The ML-estimated enthalpy of formation of Ba3Pa6Sn3Bi2O27 lies near -2.88 eV/atom.